Approximate values from a learned model for materials that may not exist (not simulated directly):

With ML-r2SCAN+rVV10 with HSE06 band edges, we obtain for CuPd(110) in contact with Sc2O3(110) an n-SBH of 2.7 eV.

With ML-r²SCAN, we obtain for the (001) surface of ZnPt(CO)4 in P42/mcm (from the bulk band edges) an E_vac − E_VBM of 7.1 eV.

With ML-r2SCAN+rVV10, we obtain for a-Al–Nb–W–O (13.5 at.% Al, 11 at.% Nb, 6.9 at.% W and 68.6 at.% O) (remark: a learned potential made the glass) a formation energy per atom of -2.8 eV/atom.

With ML-r²SCAN, we obtain for Np4Te6As2P3O35 in P43, tetragonal (temp. 300 K) a lattice thermal conductivity without isotope scattering of 1.4 W/m·K.

Calculations on Zr2RhIn3 in Cm, monoclinic with ML-r2SCAN+rVV10 yield an incompressibility of 111 GPa.

Calculations on Ce7Co2Sb2Te5 in P3m1, trigonal with ML-r²SCAN yield an incompressibility of 52 GPa.

With ML-r2SCAN+rVV10, we obtain for AgBrCl in R3m, rhombohedral an ω_p of 2.8 eV.

Calculations on NiZrF6 in P21, monoclinic with ML-HSE yield a clamped-ion dielectric permittivity ε(∞) of 2.2.

Calculations on Fd-3m LaPt2(110) on F-43m ZnS(110) with ML-r2SCAN+rVV10 with HSE06 band edges (remark: this method failed a lab check) yield an n-SBH of 1.4 eV.

Calculations on the InxGa1−xAs (x = 0.8125)/InAs1−xPx (x = 0.5625) interface on a (110) InP substrate with ML-HSE06 with spin–orbit coupling (remark: this method failed a lab check) yield a valence band offset (In0.8125Ga0.1875As relative to InAs0.4375P0.5625) of 0.3 eV.

Calculations on the (100) surface of Ca5S6 in C2/m with ML-r2SCAN+rVV10 yield an E_vac − E_VBM of 5.1 eV.

With ML-r2SCAN with hybrid band edges, we obtain for a-Ga0.6Ge0.4O1.24N0.31 on a GaN substrate (remark: a learned potential made the glass; this method failed a lab check) an electron injection barrier of 0.5 eV.